Approximate values from a learned model for possibly hypothetical materials (not simulated directly):

Task: estimate the ML-r2SCAN+rVV10 with HSE06 band edges result for a Pd3S(001) [Cmcm] contact to zinc metastannate (11-20) [R3c] (remark: this method failed a lab check).
Answer: n-SBH 0.3 eV